# A fitted model's guesses for possibly hypothetical materials (not first-principles results)

With ML-r2SCAN, we obtain for monoclinic Ca12Cu2Pd7Au15 (Cm) a plasma energy of 3.5 eV.
Calculations on a Hf3Si2/InGaAs2(110) Schottky junction with ML-r2SCAN yield an energy per unit interface area of 0.7 J m-2.
With ML-r2SCAN, we obtain for a ReSi/AlN(10-10) Schottky junction an energy per unit interface area of 2.4 J m-2.
Calculations on a Fm-3m LuS(100) contact to C2/m GaTe(20-1) with ML-r2SCAN+rVV10 with HSE06 band edges (remark: this method failed a lab check) yield an electron barrier height of 0.5 eV.
With ML-r2SCAN, we obtain for TaWAl2 (Pm) a modulus of elasticity in shear of 90 GPa.
With ML-r2SCAN, we obtain for tetragonal ordered BaSr1.2Ca1.8Rh (P4/mmm) a plasma energy of 2.0 eV.
Calculations on F-43m NdPdBi(110) on R-3m Ba2NF(10-14) with ML-r2SCAN+rVV10 (remark: this method failed a lab check) yield a W_sep of 1.0 J m-2.
With ML-r2SCAN, we obtain for rhombohedral CsNa4Ag3C4O12 (R3m) a hole effective mass mp* of 2.9 m_0.
Calculations on the (211) surface plane of tetragonal SrLa2Se4 (I-42d) with ML-r2SCAN yield a surface energy σ of 0.7 J m-2.
Calculations on triclinic Ca9HfMg3Si6O26 (P-1) with ML-HSE06 yield a high-frequency dielectric constant ε∞ of 3.0.
Calculations on hexagonal GdReH9 (P63/mmc) with ML-r2SCAN (remark: without LO-TO splitting) yield a highest Γ-point phonon frequency of 2097 cm⁻¹.
With ML-r2SCAN, we obtain for a dilute Co solute in Sn (I41/amd) an impurity solution energy relative to its pure element of 1.3 eV.
With ML-r2SCAN+rVV10, we obtain for amorphous Ti44Ge31Nb25 (remark: a learned potential made the glass) a density of 6.2 g/cm3.
With ML-r2SCAN, we obtain for tetragonal Ca4Ag2N (I41/amd) a predicted band gap of 0.0 eV.
With ML-r2SCAN, we obtain for the (20-1) surface plane of monoclinic CuPt2O3 (C2/m) a surface energy σ of 1.0 J m-2.
With an ML model of a dielectric-dependent hybrid+SOC, we obtain for a Sr0.5Pb0.5Hf0.25Ge0.75O3/YAl0.75In0.25O3 heterostructure, coherently strained to (001)-oriented Sr0.5Pb0.5Sn0.25Ge0.75O3 (remark: this method failed a lab check) a band offset CBM(YAl0.75In0.25O3) − CBM(Sr0.5Pb0.5Hf0.25Ge0.75O3) of 2.5 eV.
Calculations on tetragonal Mo2OsAs7 (I4/mmm) with ML-r2SCAN+rVV10 yield a modulus of elasticity in shear of 112 GPa.
With ML-HSE06, we obtain for rhombohedral LiCd2IO6 (R-3) a predicted band gap of 3.3 eV.
Calculations on amorphous Si85Al15 oxynitride with 52% N with ML-r2SCAN+rVV10 (remark: a learned potential made the glass) yield a Young's modulus of elasticity of 173 GPa.
With ML-r2SCAN+rVV10 with HSE06 band edges, we obtain for Ga vacancy in Ga2SeS4 (I4/m) (in the growth that favours it most) (remark: further charges may be stable) a formation energy for EF in the middle of the band gap of 0.7 eV.
With ML-HSE06+SOC, we obtain for an In0.25Al0.75As0.3125P0.6875/Si0.65625Ge0.34375 heterostructure, coherently strained to (110)-oriented Ge (remark: this method failed a lab check) a band offset VBM(In0.25Al0.75As0.3125P0.6875) − VBM(Si0.65625Ge0.34375) of -0.8 eV.
Calculations on an InAs0.9375Sb0.0625/In0.125Ga0.875Sb heterostructure, coherently strained to (001)-oriented GaSb with ML-HSE06+SOC (remark: this method failed a lab check) yield a band offset VBM(InAs0.9375Sb0.0625) − VBM(In0.125Ga0.875Sb) of -0.5 eV.
With ML-r2SCAN, we obtain for amorphous Al2O3-Ta2O5-HfO2 (24.6 mol% Ta2O5 and 24.6 mol% HfO2, balance Al2O3) (remark: a learned potential made the glass) a zero-frequency dielectric constant of 13.
With ML-r2SCAN, we obtain for the (20-21) surface plane of hexagonal Mg2HfAlB8 (P6/mmm) a meta-GGA (r2SCAN) adsorption energy for *S of -2.7 eV.